{"formula": "monoclinic C4H9CdCl3N2O", "sg": "P2_1/c", "xc": "ML-r²SCAN", "hole effective mass mp* [m_0]": 4}
{"formula": "BaSnO3/Sr0.5Ca0.5Zr0.5Hf0.5O3 heterojunction, strained to LaScO3 (001)", "xc": "an ML model of a dielectric-dependent hybrid with spin–orbit coupling", "remark": "this method failed a lab check", "conduction band offset (Sr0.5Ca0.5Zr0.5Hf0.5O3 relative to BaSnO3) [eV]": 2.9}
{"formula": "bilayer of LiTa2S4", "xc": "ML-r²SCAN+rVV10", "remark": "this method failed a lab check", "reversible work of separation per unit interface area [J m-2]": 0.39}
{"formula": "Cu2InAlSe4", "sg": "I-42m", "xc": "ML-r²SCAN+rVV10", "hole effective mass mp* [m_0]": 0.8}
{"formula": "Ga8CoPd2", "sg": "C2/m", "xc": "ML-r²SCAN", "G [GPa]": 36}
{"formula": "Cu3Au(111)/1L Sb2Te3", "xc": "ML-r²SCAN+rVV10 with HSE06 band edges", "remark": "this method failed a lab check", "Schottky barrier Φn [eV]": -0.3}
{"formula": "trigonal Tl2Zr(PO4)2", "sg": "P-3", "xc": "ML-r²SCAN", "G [GPa]": 16}
{"formula": "Si0.9375Sn0.0625/Si0.71875Ge0.28125 on Ge(001)", "xc": "ML-HSE06 with spin–orbit coupling", "remark": "this method failed a lab check", "valence band offset (Si0.9375Sn0.0625 relative to Si0.71875Ge0.28125) [eV]": -0.1}